Estimated by a model fitted to DFT

* TiO2 (#136), migration of the Al interstitial, rutile, q=+1: surrogate r2SCAN migration barrier 1.32 eV